Learned estimates of DFT results for known or invented materials

| Compound | Symmetry | Theory | Predicted electronic band gap [eV] |
|---|---|---|---|
| NaMg2InSe4 | I-42m | ML-GW (G0W0 from HSE06) | 3.9 |
| sodium lanthanum disulfide | R-3m | ML-HSEsol | 3.3 |
| ordered MgSe0.75S0.25 | R3m | an ML model of an optimally tuned hybrid with spin-orbit coupling | 4.6 |
| Li3Co3Te2Se4 | R3m | ML-HSE06 | 0.7 |